Values estimated by a neural network (not calculations).

a Hf4CuSi4/diamond(110) Schottky junction was studied in ML-DFT-r2SCAN, where its interfacial energy γ equals 3.52 J/m2.
CoSi2 on InGaP2(001) was studied in ML-DFT-r2SCAN, where its interfacial energy γ equals 1.39 J/m2.